- tetragonal YMg2Te18Pd6 [I4_1/acd, tetragonal]: ML-r2SCAN+rVV10 formation energy -0.47 eV per atom
- monoclinic BaNbAsO6 [Pc, monoclinic]: ML-r2SCAN+rVV10 formation energy -2.55 eV per atom